ML-r2SCAN with HSE06 band edges predicts that a native barium interstitial (Baᵢ) in BaZrO₃ (I4/mcm, #140) (in the growth that favours it most) (remark: further charges may be stable) has a defect formation energy E^f for a mid-gap Fermi level of 4.98 eV.
ML-r²SCAN predicts that amorphous SiO2/HfO2 with an oxide layer of 75% Eu and 25% Mg (remark: a learned potential made the glass; this method failed a lab check; the HfO2 is largely crystalline) has a shift in threshold voltage of -0.402 V.
ML-r²SCAN predicts that La₂Pt₄Ga₃ (Cmce, #64) has a formation energy from the elements of -1.03 eV per atom.
ML-r2SCAN+rVV10 with HSE06 band edges gives RbF (100) on top of PrNbO₄ (110), fit 2 (remark: 4f levels left out) a band offset VBM(RbF) − VBM(PrNbO₄) of -2.27 eV.
ML-r2SCAN on a learned potential's paths gives niobium diffusing interstitially in NbAgGa₂ (P4/mmm, #123) (path: the easiest) a migration barrier Em of 0.94 eV.
ML-HSE gives the (101̄) surface plane of RbCr₃O₈ (C2/m, #12) (from the bulk band edges) an ionization potential of 8.19 eV.
ML-r²SCAN predicts that a stack with a mixed oxide of dysprosium (50%) and ytterbium (50%) between amorphous SiO₂ and amorphous HfO₂ at a coverage of 3.6×10¹⁴ cations/cm² (remark: a learned potential made the glass; this method failed a lab check; the HfO2 is largely crystalline) has a shift in threshold voltage of -0.339 V.
ML-HSEsol gives Al₃GaBiSb₄ (Imm2, #44) an estimated bandgap of 0.26 eV.